* GaRhW3O12 (R-3): ML-HSE06 predicted Eg 4.0 eV
* chalcopyrite GaAlN2, germanium on the aluminum site: ML-r²SCAN with HSE06 band edges (remark: further charges may be stable) (1+/0) donor level above the valence band 4.2 eV
* Ga0.6875In0.3125P–Ge heterointerface, coherently strained to (001)-oriented In0.25Ga0.75As: ML-HSE06 with spin–orbit coupling (remark: this method failed a lab check) band offset VBM(In0.3125Ga0.6875P) − VBM(Ge) -0.9 eV
* amorphous Si56Sr27Al10Ti7 oxide: ML-r²SCAN (remark: a learned potential made the glass) predicted Eg including tail states 3.5 eV